Estimated by a model fitted to DFT

At the ML-estimated r²SCAN+rVV10 level, Pm-3m SrMg(110) on Fd-3m Y2Ti2O7(110) (remark: this method failed a lab check: work of separation) shows an ideal work of separation of 1.24 J/m2.
According to ML-estimated r²SCAN+rVV10, P63/mmc Ru(10-11) on C2/c BiVO4(010) (remark: this method failed a lab check: work of separation) has an ideal work of separation of 1.61 J/m2.
According to ML-estimated r²SCAN+rVV10, TbMg(100) [Pm-3m] on top of RuP₂(101) [Pnnm] (remark: this method failed a lab check: work of separation) has an ideal work of separation of 3.6 J/m2.
According to ML-estimated r²SCAN+rVV10, WB(112) [I4₁/amd] on top of TaN(100) [Fm-3m] has an ideal work of separation of 3.6 J/m2.
According to ML-estimated r²SCAN+rVV10, CdGeAs₂(100) [I-42d] on top of TlF(100) [Pbcm] has an ideal work of separation of 0.3 J/m2.
According to ML-estimated r²SCAN+rVV10, WSi₂(101) [I4/mmm] on top of LaCd(111) [Pm-3m] has an ideal work of separation of 2.47 J/m2.
At the ML-estimated r²SCAN+rVV10 level, Nb₄AlC₃(0001) [P6₃/mmc] on top of MoO₂(010) [P2₁/c] shows an ideal work of separation of 3.56 J/m2.
According to ML-estimated r²SCAN+rVV10, CoSn₂(110) [I4/mcm] on top of ZrNi₃(10-10) [P6₃/mmc] has an ideal work of separation of 3.33 J/m2.
According to ML-estimated r²SCAN+rVV10, P-3m1 La2O2S(01-11) on Pnnm InS(010) has an ideal work of separation of 0.77 J/m2.
According to ML-estimated r²SCAN+rVV10, Hf₃Ge₂(100) [P4/mbm] on top of RuIn₃(001) [P4₂/mnm] (remark: this method failed a lab check: work of separation) has an ideal work of separation of 2.81 J/m2.
At the ML-estimated r²SCAN+rVV10 level, Ti₃Ge(110) [I-4] on top of K₂S(110) [Fm-3m] (remark: this method failed a lab check: work of separation) shows an ideal work of separation of 1.03 J/m2.
According to ML-estimated r²SCAN+rVV10, NaInS₂(10-11) [R-3m] on top of Bi₂O₂Se(101) [I4/mmm] has an ideal work of separation of 0.63 J/m2.
According to ML-estimated r²SCAN+rVV10, Pt(110) [Fm-3m] on top of TiNiSn(110) [F-43m] (remark: this method failed a lab check: work of separation) has an ideal work of separation of 4.44 J/m2.
At the ML-estimated r²SCAN+rVV10 level, Mo₃Ga(100) [Pm-3n] on top of ScTaO₄(010) [P2/c] (remark: this method failed a lab check: work of separation) shows an ideal work of separation of 1.82 J/m2.
At the ML-estimated r²SCAN+rVV10 level, V(110) [Im-3m] on top of Gd₂BiO₂(001) [I4/mmm] shows an ideal work of separation of 2.97 J/m2.
At the ML-estimated r²SCAN+rVV10 level, Mo₂B(101) [I4/mcm] on top of NbIr(110) [P4/mmm] shows an ideal work of separation of 5.55 J/m2.
At the ML-estimated r²SCAN+rVV10 level, Mo(100) [Im-3m] on top of ZrTe(11-20) [P-6m2] shows an ideal work of separation of 2.98 J/m2.
According to ML-estimated r²SCAN+rVV10, Sb₂Se₃(100) [Pnma] on top of CaZrO₃(010) [Pnma] has an ideal work of separation of 0.46 J/m2.
At the ML-estimated r²SCAN+rVV10 level, Sb(0001) on WSi2(001) (molybdenum disilicide structure) (remark: this method has passed no lab check, and failed one on pairs that react) shows an ideal work of separation of 1.11 J/m2.
At the ML-estimated r²SCAN+rVV10 level, NbGe₂(10-11) [P6₂22] on top of Ni₃Sn₄(100) [C2/m] shows an ideal work of separation of 2.64 J/m2.
At the ML-estimated r²SCAN+rVV10 level, Ac₂O₃(01-11) [P-3m1] on top of AgYTe₂(101) [P-42₁m] shows an ideal work of separation of 1.13 J/m2.
At the ML-estimated r²SCAN+rVV10 level, La(001) in contact with AlF₃(10−10) (rhombohedral trifluoride structure) (remark: this method failed a lab check: a work of adhesion's change between two substrates) shows an ideal work of separation of 1.35 J/m2.
At the ML-estimated r²SCAN+rVV10 level, YZn(100) [Pm-3m] on top of Mg₂SiO₄(100) [Pnma] (remark: this method failed a lab check: work of separation) shows an ideal work of separation of 1.26 J/m2.
According to ML-estimated r²SCAN+rVV10, Cr₃Si(110) [Pm-3n] on top of Ta₂Ni(211) [I4/mcm] has an ideal work of separation of 5.42 J/m2.
At the ML-estimated r²SCAN+rVV10 level, TiAl(101) on Pd2Si(11−21) (Fe2P structure) (remark: this method has passed no lab check, and failed one on pairs that react) shows an ideal work of separation of 3.47 J/m2.
According to ML-estimated r²SCAN+rVV10, Al₄C₃(0001) [R-3m] on top of Ba₃MgNb₂O₉(0001) [P-3m1] has an ideal work of separation of 1.19 J/m2.
According to ML-estimated r²SCAN+rVV10, TbHg(110) [Pm-3m] on top of Ca₂AsI(10-14) [R-3m] (remark: this method failed a lab check: work of separation) has an ideal work of separation of 1 J/m2.
According to ML-estimated r²SCAN+rVV10, Pm-3m TiRu(100) on Fm-3m Co(111) has an ideal work of separation of 4.63 J/m2.
At the ML-estimated r²SCAN+rVV10 level, ScPd₃(111) [Pm-3m] on top of SiGe(110) [F-43m] (remark: this method failed a lab check: work of separation) shows an ideal work of separation of 2.9 J/m2.
At the ML-estimated r²SCAN+rVV10 level, NaScO₂(10-14) [R-3m] on top of AgGaS₂(110) [I-42d] shows an ideal work of separation of 0.37 J/m2.
According to ML-estimated r²SCAN+rVV10, RhSi(100) [P2₁3] on top of Tl₂PtCl₆(110) [Fm-3m] (remark: this method failed a lab check: work of separation) has an ideal work of separation of 0.59 J/m2.
According to ML-estimated r²SCAN+rVV10, CoSi₂(111) [Fm-3m] on top of BaTiO₃(110) [P4mm] (remark: this method failed a lab check: work of separation) has an ideal work of separation of 1.36 J/m2.